Estimates for ideal, clean interfaces

P63mc ZnS(10-10) on P-3m1 CaMg2As2(0001) by ML-predicted r2SCAN+rVV10 => work of separation 0.74 J/m²